Approximate values: calculated results with some random noise added.

With the approximate r²SCAN with HSE06 band edges functional, the electron barrier for YRh2/Ge(111) (remark: this method failed its lab check) works out to about 0.50 eV.
This section concerns vanadium migration by the vacancy mechanism in Mo (Im-3m, bcc, on Mo's site, paired with a vacancy of Mo), whose solute-vacancy binding energy (positive if they attract) in approximate r2SCAN is -0.1 eV.
The approximate HSE06 functional places the binding energy (positive if they attract) (between neutral defects) for Al on Si's site next to Ti on Si's site in 4H-SiC (P63mc) (remark: a level of Al_Si(0) may be missing) at -0.2 eV.
The entry for the interface of GaP on Si(001) records the approximate HSE06 valence band offset (GaP less Si) as -0.78 eV.
